Ti3S4F [P1, No. 1] by ML-r²SCAN+rVV10 -> estimated band-gap energy 0.0 eV
Lu3SnSe2 [Immm] by ML-r2SCAN -> estimated band-gap energy 0.0 eV